Surrogate-model predictions

surrogate HSE06 predicts that carbon replacing an oxygen atom paired with a vacancy on the gallium site in β-Ga2O3 (remark: shallow levels aren't counted) has a -1/-3 thermodynamic level (from VBM) of 4.07 eV.
ML-predicted HSE06 gives the W_Ga-V_Ga pair in wurtzite GaN (remark: shallow levels aren't counted) a location of ε(+2/+1) above the valence band edge of 0.61 eV.
ML-estimated HSE06 predicts that substitutional sulfur on the oxygen sublattice beside boron substituting for hafnium in m-HfO2 (remark: shallow levels aren't counted) has a thermodynamic +3/+1 level above the valence band of 2.32 eV.
ML-predicted HSE06 gives Al on Zr's site next to Zn on Hf's site in HfZrO4 (Pc) (an ordered alloy) (remark: shallow levels aren't counted) a -3/-5 ionization level above the VBM of 5.54 eV.